Machine-learning estimates, not calculations

Compound; Symmetry; Case; Functional; Remark; Result
ferroelectric orthorhombic hafnium dioxide; -; (Ti_Hf–Cuᵢ) defect complex; ML-estimated HSE06; -; pair binding energy (positive means attraction) for Ti_Hf′′ + Cuᵢ′ -> (Ti_Hf–Cuᵢ)′′′ 0.23 eV
monoclinic ZrO2; P21/c; Hf on Zr's site next to Si on O's site; ML-estimated HSE06; -; pair binding energy (positive means attraction) for neutral pair from neutral constituents 0.05 eV
4H-silicon carbide; P6₃mc; (Ga_Si–Te_C) defect complex; ML-HSE06; -; pair binding energy (positive means attraction) for Ga_Si′ + Te_C× -> (Ga_Si–Te_C)′ 0.39 eV
theta-aluminium oxide; -; (Cd_Al–P_Al) defect complex; estimated HSE06; shallow levels aren't counted; ε(3−/−) − Ev 6.21 eV
alpha-gallium(III) nitride; -; (Si_Ga–Beᵢ) defect complex; estimated HSE06; -; pair binding energy (positive means attraction) for Si_Ga• + Beᵢ•• -> (Si_Ga–Beᵢ)••• -0.97 eV
HfZrO₄ (HZO); Pc; (Cu_Zr–Zn_Hf) defect complex, ordered alloy structure; ML-predicted HSE06; shallow levels aren't counted; ε(3−/2−) − Ev 1.66 eV
alpha-quartz SiO2; P3221; vacancy of O next to interstitial F; estimated HSE06; -; pair binding energy (positive means attraction) for n-type limit, EF = Ec 0.45 eV
β-silicon nitride; -; (C_N–C_N) defect complex; ML-estimated HSE06; -; pair binding energy (positive means attraction) for C_N× + C_N• -> (C_N–C_N)• 0.71 eV
InGaZnO₄ (IGZO); P2/m; (V_In–V_In) defect complex, ordered alloy structure; ML-HSE06; -; pair binding energy (positive means attraction) for p-type limit, EF = Ev 1.3 eV